Within ML-r2SCAN, monoclinic K₂Ba₅Nb₈O₂₆ (C2/m, monoclinic) is found to have a static dielectric constant of 71.

Within ML-HSE06, rhombohedral Mg₅Be₂Te₂S₅ (R3̄, rhombohedral) is found to have a static dielectric constant of 11.9.

monoclinic Sb₂CoF₈ (C2/m, monoclinic) was studied in ML-r²SCAN+U and HSE06, where its static dielectric constant equals 12.2.

Within ML-r²SCAN0, tetragonal Ra₂HfO₄ (P4₂/ncm, tetragonal) is found to have a static dielectric constant of 23.0.

Within ML-r2SCAN, hexagonal strontium gallate (P6₃, hexagonal) is found to have a static dielectric constant of 11.1.

Within ML-PBEsol+U, monoclinic Fe₁₆O₃₁ (Cm, monoclinic) is found to have a static dielectric constant of 21.9.

Within ML-r2SCAN, triclinic RhGe₃P₂ (P1, triclinic) is found to have a static dielectric constant of 24.1.

Within ML-r²SCAN and HSE06, CaGe2F6 (C2/c) is found to have a static dielectric constant of 7.2.

trigonal Na₂Hg₅Ge₄O₁₄ (P3₁, trigonal) was studied in ML-PBEsol+U, where its static dielectric constant equals 12.1.

Within ML-r2SCAN, orthorhombic SrY₂Se₄ (Pnma, orthorhombic) is found to have a static dielectric constant of 15.6.

CuIn3P2Te2 (P-4m2) was studied in ML-r²SCAN and r²SCAN+rVV10, where its static dielectric constant equals 13.7.

Within ML-r²SCANh, monoclinic CdHg₂Te₃ (Cc, monoclinic) is found to have a static dielectric constant of 17.4.

SrTbSbO6 (I4/m) was studied in ML-r²SCAN and HSE06, where its static dielectric constant equals 12.3.

tetragonal LiAl₂PN₄ (I4̄2m, tetragonal) was studied in ML-r2SCAN, where its static dielectric constant equals 8.3.

Within ML-r²SCAN+U+rVV10 and HSE06, orthorhombic Rb₃MnCl₅ (Pnma, orthorhombic) is found to have a static dielectric constant of 5.76.

triclinic Cu₂Zr₂O₅ (P1̄, triclinic) was studied in ML-PBEsol+U, where its static dielectric constant equals 16.1.